Machine-learning estimates, not calculations

Within ML-predicted HSE06, W interstitial in charge state 0 in polar orthorhombic HfO2 is found to have a migration barrier of 2.43 eV.